Estimates, from a fitted model

For each compound: ML-estimated fundamental gap [electron volts]; ML-estimated highest phonon frequency [wavenumbers]; ML-estimated T_m [K]; ML-estimated bulk modulus B [gigapascals]; ML-estimated enthalpy of formation [eV/atom]
AlP0.1Sb0.9: 1.61, 380, 1274, 60, -0.30
In2H2BrN3: 2.58, 2606, 988, 52, -0.22
YAgO2: 3.69, 599, 2044, 116, -2.5
RbSm(TeO3)2: 3.52, 771, 1243, 37.8, -2.0
Te0.85PbSe0.15: 0.24, 42.0, 1164, 42.8, -0.37
SrLi2GeSe4: 2.54, 376, 1217, 35.9, -1.3
Ag2SrSnS4: 1.59, 352, 1168, 40.4, -0.9
CdCl0.12Br1.88: 4.60, 195, 825, 21.5, -1.1